Rough figures, taken from calculations and perturbed at random.

For H_i diffusion in diamond-cubic Si (q = +1), the approximate HSE06 migration barrier in all three dimensions is 0.59 eV.
With approximate HSE06, the migration barrier along [0 0 1] for Sn_i diffusion in β-N4Si3 (q = 0) is about 0.46 eV.
System: B_i diffusion in monoclinic O2Zr (q = +3); functional: approximate r2SCAN; migration barrier along [0 0 1]: 1.12 eV.
If approximate r2SCAN is used for Na_i diffusion in diamond-cubic C (q = +1), the resulting migration barrier in all three dimensions is about 2.3 eV.
The predicted migration barrier in all three dimensions for diffusion of Ga-site La via Ga vacancies in zinc-blende GaP (q = -3) (remark: The r2SCAN search in 216 sites also met a path whose top is at only about 2.2 eV), using approximate HSE06, is about 2.78 eV.
Result for diffusion of Au-site Si via Au vacancies in fcc Au, approximate r2SCAN level, migration barrier in all three dimensions: 0.3 eV.
Our approximate r2SCAN estimate of the migration barrier in all three dimensions for diffusion of Al-site Zr via Al vacancies in corundum Al2O3 (q = -2) is about 2.67 eV.
According to approximate r2SCAN, the migration barrier in all three dimensions for N_i diffusion in α-quartz O2Si (q = -3) (remark: r2SCAN's barrier changed by +0.39 eV from the smaller supercell to the larger, so it may not be converged in the cell's size; In r2SCAN another form that isn't compact lies up to 0.2 eV below the one that the barrier counts from; The lowest form's or the saddle's largest moves, in the smaller cell and then in HSE06, add up to over 0.8 Å, so HSE06's value is less sure) equals about 2.04 eV.
If you need the migration barrier at least along [1 2 -1] for diffusion of Ga-site Zr via Ga vacancies in zinc-blende GaSb (q = -2), approximate r2SCAN gives about 1.98 eV.
With approximate r2SCAN, the migration barrier in all three dimensions for diffusion of Au-site Si via Au vacancies in fcc Au is about 0.06 eV.
Next is Ti_i diffusion in garnet Al5O12Y3 (q = +2, unpaired electrons: 2), where approximate HSE06 puts the migration barrier in all three dimensions at 0.86 eV.
The migration barrier in all three dimensions obtained with approximate HSE06 for diffusion of Si-site O via Si vacancies in diamond-cubic Si (q = 0, unpaired electrons: 2) (remark: If the spin changes on the way, to 0 unpaired electrons, the barrier in r2SCAN could be as low as 1.97 eV; If the spin changes on the way, to 0 unpaired electrons, the barrier in HSE06 could be as low as 2.16 eV; In r2SCAN, in the smaller cell, this record's own spin lies at only 1.89 eV at the highest saddle of the path with 0 unpaired electrons) is 2.4 eV.
With approximate r2SCAN, the migration barrier in all three dimensions for Cr_i diffusion in wurtzite BeO (q = 0, unpaired electrons: 4) is about 1.7 eV.
The short answer is that the approximate HSE06 migration barrier in all three dimensions for As_i diffusion in zinc-blende BN (q = -1) is about 7.00 eV.
We consider H_i diffusion in rutile O2Sn (q = +1), for which the approximate HSE06 migration barrier along [0 0 1] is about 0.8 eV.
Property: migration barrier in the (0 0 1) plane; system: Cr migration by the interstitial mechanism in WS2 (P63/mmc, bulk 2H, charge +1, unpaired electrons: 5); approximate r2SCAN value: about 0.3 eV.
As for N_i diffusion in zinc-blende GaSb (q = -1) (remark: r2SCAN's barrier changed by -0.35 eV from the smaller supercell to the larger, so it may not be converged in the cell's size; The final single points moved r2SCAN's barrier by +0.31 eV, so it depends on the k-points, or on which electronic state a run finds), the migration barrier in all three dimensions with approximate HSE06 comes out at about 1.33 eV.
At the approximate r2SCAN level, the migration barrier in all three dimensions for H_i diffusion in rock-salt NTi is about 0.31 eV.
